Values estimated by a neural network for possibly hypothetical materials

Calculations on the (110) Zr4PdAl surface (I422, no. 97) with ML-r²SCAN yield a work function of 3.53 eV. Calculations on a B atom occupying a Si lattice site (B_Si) in ruthenium monosilicide (P213, no. 198) with ML-r2SCAN with HSE06 band edges (remark: further charges may be stable) yield an ε(−1/0) − E_v of 0.00 eV. With ML-HSE, we obtain for Na3Sc3UTe8 (R-3m, no. 166) a predicted band gap of 1.52 eV. With ML-r²SCAN, we obtain for La2In3Ir (Fmmm, no. 69) a formation energy of -0.65 eV per atom. With ML-r2SCAN with HSE06 band edges, we obtain for a Br atom occupying a Se lattice site (Br_Se) in BaB2Se6 (Cmce, no. 64) (growth conditions giving the lowest defect formation energy) (remark: further charges may be stable) a formation energy (E_F = E_g/2) of 1.55 eV. With ML-r²SCAN, we obtain for a single C ↔ Nb site swap in NbV5C3 (C2/m, no. 12) (charge: 0) a swap energy ΔE_swap for two nearby atoms of 9.15 eV. With ML-r2SCAN+rVV10 with HSE06 band edges, we obtain for Fm-3m HfO2(111) on P-3m1 Co3Nb6O11(10-10), fit 2 a valence band offset of HfO2 with respect to Co3Nb6O11 of -3.17 eV. Calculations on the (2-1-12) LaYPd4Sn2 surface (P31m, no. 157) with ML-RPBE yield a ΔE_H (RPBE) of -0.30 eV. Calculations on a-Nb2O5-HfO2-TeO2 (molar ratio 34.2:55:10.7) with ML-r2SCAN+rVV10 (remark: a learned potential made the glass) yield a Young modulus of 91 GPa. Calculations on the (001) surface of NbCoSi (Cmcm) with ML-r²SCAN yield a work function of 4.16 eV. Calculations on crystalline Sr on top of a-SiO2 with ML-r²SCAN (remark: a learned potential made the glass; this method failed a lab check) yield an effective gate work function φ_m,eff of 2.84 eV. With ML-r2SCAN+rVV10, we obtain for a neutral S vacancy defect (Vac_S) in NaCuHf2S5 (P1, no. 1) (S-rich chemical potentials) a defect formation energy of 3.47 eV. With ML-r2SCAN+rVV10, we obtain for the (110) C22H16N6O10Zn surface (P-1, no. 2) a VBM depth below vacuum of 6.22 eV. Calculations on the (110) Mn15Ni16Pt surface (Fm-3m, no. 225) with ML-r²SCAN yield a surface formation energy of 2.09 J/m^2. With ML-HSE06 on a learned potential's paths, we obtain for Ca vacancy migration in calcium metasilicate (P212121, no. 19) (ion charge: 2, path: the easiest) a migration barrier of 1.16 eV. Calculations on the (111) YHfNi surface (Cmcm, no. 63) with ML-RPBE yield a ΔE_H (RPBE) of -0.85 eV.